Surrogate-model predictions

film of cubic LaRu2(110) on CdSb-type ZnAs(010) by ML-r2SCAN+rVV10 (remark: this method failed a lab check: work of separation) -> work per unit area to separate the interface into two free surfaces 2.71 J m-2
film of hexagonal Zr5Al3C(10-10) on bcc V(100) by ML-r2SCAN+rVV10 -> work per unit area to separate the interface into two free surfaces 3.5 J m-2
film of cubic AuZn(100) on L21 Co2FeAl(100) by ML-r2SCAN+rVV10 -> work per unit area to separate the interface into two free surfaces 3.81 J m-2
film of NaCl-type ThGe(100) on tetragonal ZnGa2Te4(001) by ML-r2SCAN+rVV10 (remark: this method failed a lab check: work of separation) -> work per unit area to separate the interface into two free surfaces 1.37 J m-2
Fd-3m YIr2(111) on Im-3m W(100) by ML-r2SCAN+rVV10 -> work per unit area to separate the interface into two free surfaces 4.64 J m-2
film of L21 Co2MnGe(110) on orthorhombic Sr2Nb2O7(010) by ML-r2SCAN+rVV10 (remark: this method failed a lab check: work of separation) -> work per unit area to separate the interface into two free surfaces 1.26 J m-2
P3221 SiO2(01-11) on F-43m AlP(111)A by ML-r2SCAN+rVV10 -> work per unit area to separate the interface into two free surfaces 1.79 J m-2
film of trigonal Ag2F(01-11) on cubic PtSn2(110) by ML-r2SCAN+rVV10 -> work per unit area to separate the interface into two free surfaces 1.31 J m-2
Re(0001) on top of TaB(101) (CrB type) by ML-r2SCAN+rVV10 (remark: this method has passed no lab check, and failed one on pairs that react) -> reversible work per unit area to separate the interface into two free surfaces 5.22 J m-2
film of fcc Pt(100) on hexagonal Cr2AlC(0001) by ML-r2SCAN+rVV10 -> work per unit area to separate the interface into two free surfaces 5.89 J m-2
film of orthorhombic CaTi2O4(001) on cubic FeNi3(111) by ML-r2SCAN+rVV10 -> work per unit area to separate the interface into two free surfaces 2.56 J m-2
Pm-3m UO3(100) on F-43m CdS(100) by ML-r2SCAN+rVV10 -> work per unit area to separate the interface into two free surfaces 1.14 J m-2
film of rhombohedral ZnTiO3(0001) on tetragonal CdZnTe2(100) [zincblende (110)] by ML-r2SCAN+rVV10 -> work per unit area to separate the interface into two free surfaces 0.55 J m-2
film of MAX-phase Ti2GaN(0001) on rhombohedral CrI3(0001) by ML-r2SCAN+rVV10 (remark: this method failed a lab check: work of separation) -> work per unit area to separate the interface into two free surfaces 1.79 J m-2
film of α-Al(110) on cuprite Cu2O(110) by ML-r2SCAN+rVV10 (remark: this method failed a lab check: work of separation) -> work per unit area to separate the interface into two free surfaces 2.55 J m-2
film of orthorhombic Sr3GeO(010) on rhombohedral AlF3(01-12) by ML-r2SCAN+rVV10 -> work per unit area to separate the interface into two free surfaces 1.55 J m-2
film of tetragonal VNi3(001) on tetragonal MoSi2(101) by ML-r2SCAN+rVV10 -> work per unit area to separate the interface into two free surfaces 4.48 J m-2
film of monoclinic Cu2SiSe3(010) on rhombohedral KLaO2(0001) by ML-r2SCAN+rVV10 -> work per unit area to separate the interface into two free surfaces 0.32 J m-2
film of orthorhombic Sn2S3(001) on rhombohedral Sr2NBr(10-14) by ML-r2SCAN+rVV10 -> work per unit area to separate the interface into two free surfaces 0.73 J m-2
film of orthorhombic Rb2ZnCl4(010) on orthorhombic PbBr2(101) by ML-r2SCAN+rVV10 -> work per unit area to separate the interface into two free surfaces 0.36 J m-2
film of cubic MgPd(110) on hexagonal YB2(10-11) by ML-r2SCAN+rVV10 -> work per unit area to separate the interface into two free surfaces 2.19 J m-2
film of cubic LaMg(110) on cubic TaC(100) by ML-r2SCAN+rVV10 -> work per unit area to separate the interface into two free surfaces 2.12 J m-2
film of anti-ThCr2Si2-type Gd2BiO2(001) on TiO2(112) (I41/amd) by ML-r2SCAN+rVV10 (remark: this method failed a lab check: work of separation) -> work per unit area to separate the interface into two free surfaces 2.6 J m-2
film of CsCl-type YbIn(110) on cubic CoSi(110) by ML-r2SCAN+rVV10 -> work per unit area to separate the interface into two free surfaces 2.39 J m-2